Surrogate-model predictions

## ZnO(10-10) [P63mc] with a MoO2(100) [P42/mnm] overlayer
surrogate r2SCAN+rVV10 results
remark: this method failed a lab check: work of separation
interface separation energy: 0.56 J/m2

## ZnS(110) [F-43m] with a CdZnTe2(112) [P-4m2] [zincblende (110)] overlayer
surrogate r2SCAN+rVV10 results
interface separation energy: 0.3 J/m2

## interface between Al3Sc(111) and B-terminated aluminium diboride-type MgB2(10−14)
surrogate r2SCAN+rVV10 results
remark: this method has passed no lab check, and failed one on pairs that react
work of interfacial separation per unit area: 1.94 J/m2

## P42/mnm MoO2(001) on Aea2 Si2CN4(100)
surrogate r2SCAN+rVV10 results
remark: this method failed a lab check: work of separation
interface separation energy: 1.51 J/m2

## AlSb(110) [F-43m] with a GeF2(011) [P212121] overlayer
surrogate r2SCAN+rVV10 results
interface separation energy: 0.42 J/m2

## ErMg(110) [Pm-3m] with a Mg(10-10) [P63/mmc] overlayer
surrogate r2SCAN+rVV10 results
interface separation energy: 1.74 J/m2

## Fm-3m ThSe(100) on Fm-3m TbAs(100)
surrogate r2SCAN+rVV10 results
interface separation energy: 1.47 J/m2

## Pt5Se4(001) [P21/c] with a W(110) [Im-3m] overlayer
surrogate r2SCAN+rVV10 results
interface separation energy: 2.76 J/m2